Properties predicted by machine learning (not first-principles results):

[ML-r2SCAN meta-GGA] Zn₂Ti₅B₂ (space group No. 64): plasma frequency = 2.26 eV